Formula & Symmetry & Theory & Birefringence at a wavelength of 589 nm \\
\hline
monoclinic Sr$_2$ZnCl$_6$ & P2$_1$/c & ML-r2SCAN+rVV10 shifted to the HSE06 gap & 0.0161 \\